Estimated by a model fitted to DFT

ML-HSE06 gives Zn on B's site next to interstitial Na in h-BN a binding energy in the neutral charge state of 5.34 eV.

ML-estimated HSE06 gives Sc on Si's site next to vanadium (V, which isn't a vacancy) on C's site in 4H-SiC (P63mc) (remark: shallow levels aren't counted) a transition level above valence band (0/-1) of 2.52 eV.

ML-estimated r2SCAN gives Ti hopping via vacancies in C (Fd-3m) (diamond-cubic, on C's site, paired with a vacancy of C, charge 0) a migration energy of 8.89 eV.

estimated HSE06 predicts that a nearest-neighbor pair of an O atom at an interstitial site and B at a Hf site in polar orthorhombic HfO2 has a complex binding energy with E_F at mid-gap of 0.6 eV.

ML-estimated HSE06 gives a nearest-neighbor pair of a vacancy on the tungsten site and indium at a tungsten site in tungstenite (WS2) (P63/mmc) (remark: shallow levels aren't counted) a thermodynamic -2/-3 level above the valence band of 1 eV.

ML-HSE06 predicts that lithium in place of one tungsten atom paired with a Be_i interstitial in bulk 2H-WSe2 (remark: shallow levels aren't counted) has a transition level above valence band (0/-1) of 0.52 eV.

ML-predicted r2SCAN gives As_O bound to a nearest-neighbour O vacancy [+3] in hexagonal La2O3 a migration enthalpy of 1.73 eV.

ML-estimated HSE06 gives Al at a site normally held by Zn next to substitutional Zn on the O site in wurtzite ZnO (P63mc) (remark: shallow levels aren't counted) a +5/+3 thermodynamic level below the CBM of 1.9 eV.

ML-predicted HSE06 gives Mn occupying one Hf site paired with K at a site normally held by Zr at nearest-neighbour distance in HfZrO4 (Pc) (an ordered alloy) a E_B (neutral) of 1.03 eV.

ML-HSE06 gives Re replacing a Si atom next to Sn in place of one Si atom in α-quartz SiO2 (P3221) a reaction energy gain for Re_Si(+1) + Sn_Si(0) → Re_Si–Sn_Si(+1) of 0.17 eV.

ML-predicted HSE06 gives Sr at an Al site beside a F_O substitution in alpha-Al2O3 (remark: shallow levels aren't counted) a E(+2/+1) − E_VBM of 0.44 eV.

ML-predicted HSE06 gives aluminum replacing a gallium atom paired with a hydrogen interstitial in zinc-blende GaAs (F-43m) (remark: shallow levels aren't counted) a position of the +1/-1 level above the VBM of 0.83 eV.

surrogate HSE06 predicts that an Ag_Ga substitution next to N replacing an O atom in β-Ga2O3 (C2/m) has a binding energy of the neutral pair of 1.55 eV.

ML-predicted r2SCAN predicts that Ca-site Nb with an adjacent Ca vacancy carrying total charge +1 in CaF2 (fluorite-type) has a diffusion barrier of 2.97 eV.

surrogate HSE06 predicts that a Li_i interstitial next to interstitial N in wurtzite AlN has an energy released by the reaction Li_i(+1) + N_i(0) → Li_i–N_i(+1) of 0.54 eV.

surrogate HSE06 predicts that substitutional F on the P site and a single Al atom replacing In on neighbouring sites in zinc-blende InP has a binding energy with pair and constituents neutral of 0.36 eV.